Calculated results with some random noise added

At the approximate HSE06 level, La on Hf's site next to a vacancy of O in HfO2 (space group Pca21) shows a pair binding energy (energy cost of separating the pair) for La(Hf) (q = -1) + Vac(O) (q = -2) -> (La(Hf)-Vac(O)) (q = -3) of 0.52 eV.

At the approximate HSE06 level, B on Si's site next to Si on N's site in beta-Si3N4 (space group P63/m) (remark: B_Si–Si_N can rearrange into a lower defect) shows a (+2/+1) CTL above the VBM of 1.48 eV.

At the approximate HSE06 level, Hf on Al's site next to a vacancy of Al in alpha-Al2O3 (space group R-3c) (remark: v_Al can rearrange into a lower defect) shows a pair binding energy (energy cost of separating the pair) for neutral pair from neutral constituents of 6.67 eV.

According to approximate HSE06, a P–P defect pair (PSi–PSi) in alpha-quartz SiO2 (remark: the host may rearrange around P_Si–P_Si(0)) has a (+2/0) CTL above the VBM of 4.27 eV.

According to approximate HSE06, interstitial N in wurtzite GaN (space group P63mc) has a (+3/+2) CTL above the VBM of 0.08 eV.

According to approximate HSE06, a Mg–vacancy defect pair (MgB–VB) in c-BN (remark: Mg_B–v_B(0) can rearrange into a lower defect; Mg_B–v_B can rearrange into a lower defect) has a (0/-1) CTL above the VBM of 1.21 eV.

According to approximate HSE06, a Ca–Mg defect pair (CaGa–MgGa) in β-Ga2O3 (space group No. 12) has a pair binding energy (energy cost of separating the pair) for Ca(Ga) (q = 0) + Mg(Ga) (q = 0) -> (Ca(Ga)-Mg(Ga)) (q = 0) of 0.16 eV.

According to approximate HSE06, a Sb–Ni defect pair (Sb(Si)–Ni(i)) in diamond cubic Si has a pair binding energy (energy cost of separating the pair) for Fermi level in the middle of the gap of -0.43 eV.